Surrogate-model predictions

[ML-predicted r²SCAN] zinc(II) selenide (ZnSe) in F-43m, diffusion of interstitial hafnium, zinc-blende, q = +4: migration barrier = 1.72 eV
[ML-estimated HSE06] aluminum nitride (AlN) in P63mc, diffusion of interstitial phosphorus, wurtzite, q = +5: migration barrier = 3.06 eV
[surrogate r²SCAN] BN in F-43m, La migration by the interstitial mechanism, zinc-blende, charge +3: migration barrier = 3.05 eV
[surrogate HSE06] beta-gallium(III) oxide, aluminum–nickel defect pair (Al_Ga–Ni_i) (remark: shallow levels aren't counted): transition level above valence band (+2/+1) = 2.5 eV
[ML-estimated HSE06] low quartz (silicon dioxide), fluorine–oxygen defect pair (F_i–O_i) (remark: shallow levels aren't counted): transition level above valence band (-1/-3) = 5.3 eV
[ML-estimated HSE06] ferroelectric orthorhombic hafnia, scandium–cobalt defect pair (Sc_Hf–Co_i): binding energy (positive if they attract) (Sc_Hf(-1) + Co_i(-1) → Sc_Hf–Co_i(-2)) = 0.15 eV
[surrogate HSE06] diamond-cubic Ge in Fd-3m, interstitial Cl next to interstitial Ni: binding energy (positive if they attract) (Fermi level at the conduction band's bottom) = 0.28 eV
[surrogate r²SCAN] indium(III) oxide (In2O3) in Ia-3, diffusion of interstitial hydrogen, bixbyite, q = -1: migration barrier = 1.32 eV
[surrogate HSE06] 3C-SiC in F-43m, Cl on Si's site next to a vacancy of C: binding energy (positive if they attract) (Cl_Si(+1) + v_C(+2) → Cl_Si–v_C(+3)) = 1.16 eV
[estimated HSE06] diamond cubic silicon in Fd-3m, potassium–sulfur defect pair (K_Si–S_Si): binding energy (positive if they attract) (K_Si(-1) + S_Si(0) → K_Si–S_Si(-1)) = 2.83 eV
[estimated HSE06] cubic scandia, yttrium–vacancy defect pair (Y_Sc–V_O) (remark: shallow levels aren't counted): transition level above valence band (-1/-2) = 5.63 eV
[estimated HSE06] cubic indium(III) phosphide in F-43m, cadmium–fluorine defect pair (Cd_In–F_P): binding energy (positive if they attract) (Cd_In(-1) + F_P(+2) → Cd_In–F_P(+1)) = 1.12 eV
[ML-estimated HSE06] monoclinic ZrO2 in P21/c, K on Zr's site next to Zr on O's site (remark: shallow levels aren't counted): transition level above valence band (+3/+1) = 2.49 eV
[ML-predicted HSE06] zinc-blende gallium(III) phosphide, oxygen–zirconium defect pair (O_P–Zr_Ga): binding energy (positive if they attract) (Fermi level at mid-gap) = 0.81 eV
[ML-estimated HSE06] theta-aluminum oxide, gallium–phosphorus defect pair (Ga_Al–P_O) (remark: shallow levels aren't counted): transition level above valence band (+1/0) = 2.39 eV
[ML-predicted HSE06] rutile titania in P42/mnm, silicon–sodium defect pair (Si_O–Na_i): binding energy (positive if they attract) (Fermi level at mid-gap) = -0.04 eV